Estimates, from a fitted model

# ML-estimated forbidden gap [eV]; ML-estimated compression modulus [GPa]; ML-estimated Debye temperature [K]; ML-estimated Young's modulus [gigapascals]; ML-estimated enthalpy of formation from the elements [eV/atom]
AsSbPt: 0.27 180 326 199 -0.60
Nd4Se3S4: 1.67 72 268 87 -2.14
AgSb3PbO6: 2.51 37 205 46.8 -1.22
AgP2SbSe6: 1.67 29 171 33.1 -0.19
Sn0.13Ge0.87Se: 1.05 34 210 41.0 -0.30
CeSCl: 2.29 65 281 78 -2.59
Er(SnSe2)3: 0.76 40 186 46.0 -0.81
Tl1.88K0.12Hg3O4: 2.09 38 135 35.2 -0.58
CdGa2S3.68Se0.32: 3.28 48 276 61 -0.89
Sr4Ga5CuS12: 2.63 52 291 65 -1.48
Ga0.12In1.88Se3: 1.81 34 185 39.4 -0.64
CaNi(CN)4: 3.31 37 288 35.4 -0.10
Li5.8Na0.2Be3B4O12: 7.29 75 702 119 -2.73
Sc0.4Bi0.6RhSe: 0.39 110 246 119 -0.74
CsMg2AlBr2O3: 6.56 33 262 48.0 -2.67
Gd4Y11S22: 2.15 77 305 87 -2.38
MgLu2O4: 5.71 140 420 191 -3.62
Cs2P2MnSe6: 2.16 18 140 21.5 -0.80
Ba6NaC2N7: 2.44 49 229 49.9 -0.84
Sr0.06Ba1.94YNbO6: 3.82 140 455 206 -3.43
Cu1.5Ni0.5O: 2.15 110 247 55 -0.67
Mn6PS5Cl: 1.96 58 315 73 -0.92
HgPd2O3: 1.08 110 222 75 -0.56
TaCu3S3.68Se0.32: 2.72 46 257 61 -0.71
Cs0.97YTl0.03CdSe3: 2.49 25 171 37.9 -1.55
ErNbO4 [Fm-3m, No. 225]: 4.71 180 429 176 -3.45
Ba8.007Ge2.043Bi7.949Te19.2Se4.8: 0.37 33 165 46.7 -0.92
Lu2CN2O2: 4.85 140 295 94 -2.31
LiCdSb: 0.62 41 241 59 -0.44
S3NPd0.1662Zn0.0087: 1.84 11 195 17.2 0.24
RbCd4In5S12: 2.34 47 217 50 -0.83
CsLuZnSe3: 2.56 27 173 41.6 -1.59